Machine-learning estimates, not calculations

{"compound": "Ta2B(001) on top of NaBr(100)", "method": "ML-predicted r2SCAN+rVV10", "remark": "this method failed a lab check: work of separation", "work of separation [J/m²]": 0.49}
{"compound": "GaAs(110) on top of XeF4(10-2)", "method": "ML-predicted r2SCAN+rVV10", "work of separation [J/m²]": 2.29}
{"compound": "LaCu2(10-11) on top of NbAu2(10-10)", "method": "ML-predicted r2SCAN+rVV10", "work of separation [J/m²]": 3.1}
{"compound": "CuAu3(110) on top of GeS(100)", "method": "ML-predicted r2SCAN+rVV10", "remark": "this method failed a lab check: work of separation", "work of separation [J/m²]": 1.11}
{"compound": "I4/mcm TiSb2(110) on C2/c Nb2O5(100)", "method": "ML-predicted r2SCAN+rVV10", "remark": "this method failed a lab check: work of separation", "work of separation [J/m²]": 1.07}
{"compound": "P21/m TaSe3(10-1) on Pm-3m LaPb3(111)", "method": "ML-predicted r2SCAN+rVV10", "work of separation [J/m²]": 0.51}
{"compound": "Pm-3m NbIr3(110) on Fm-3m Co2MnAl(100)", "method": "ML-predicted r2SCAN+rVV10", "work of separation [J/m²]": 5.37}
{"compound": "Pnma NiSi(011) on Fm-3m DyH2(111)", "method": "ML-predicted r2SCAN+rVV10", "work of separation [J/m²]": 2.3}